Estimated by a model fitted to DFT

wurtzite GaN [P63mc], substitutional S on the N site and a single Nb atom replacing Ga side by side
functional: ML-HSE06
remark: shallow levels aren't counted
location of ε(+3/+2) above the valence band edge: 1.35 eV

2H-WSe2, Hf atom occupying a W site paired with a Be atom at an interstitial site
functional: ML-HSE06
binding energy (positive if they attract) (Hf_W(-2) + Be_i(+2) → Hf_W–Be_i(0)): 1.94 eV

silicon, complex of the Na interstitial and Ti substituting for Si at nearest-neighbour separation
functional: ML-HSE06
binding energy of the complex formed via Ti_Si(0) + Na_i(+1) → Ti_Si–Na_i(+1): 0.18 eV

4H-SiC [P63mc], single Be interstitial adjacent to Cu at an interstitial site
functional: ML-HSE06
remark: shallow levels aren't counted
transition level for +1/-1 relative to the VBM: 2.72 eV

α-quartz SiO2, Sn on Si's site next to interstitial K
functional: surrogate HSE06
binding energy of the neutral pair: 2.67 eV

C [Fd-3m], first-neighbour pair formed by Na at an interstitial site and one S atom in place of a host C atom
functional: estimated HSE06
remark: shallow levels aren't counted
thermodynamic +1/0 level above the valence band: 3.59 eV

zinc-blende GaSb, Al_Ga-As_Sb complex
functional: ML-predicted HSE06
complex binding energy, Al_Ga(0) + As_Sb(0) → Al_Ga–As_Sb(0): 0.07 eV

monoclinic ZrO2 [P21/c], complex of Na on the Zr site and Si in place of one Zr atom
functional: ML-HSE06
remark: shallow levels aren't counted
transition level for -1/-3 relative to the VBM: 1.83 eV

LiTaO3 [R3c], Mn on interstitial sites with charge 0, rhombohedral
functional: ML-predicted HSE06
activation energy for migration: 0.96 eV

fcc Ir, substitutional In on the Ir sublattice diffusing with a Ir vacancy
functional: ML-r2SCAN
migration barrier: 2.65 eV

monoclinic HfO2 [P21/c], O atom at an interstitial site beside La at a Hf site
functional: ML-HSE06
binding energy with pair and constituents neutral: 1.09 eV

α-Al2O3, single H interstitial in the first coordination shell of the Sr-on-Al substitution
functional: ML-HSE06
remark: shallow levels aren't counted
transition level above valence band (+1/0): 0.82 eV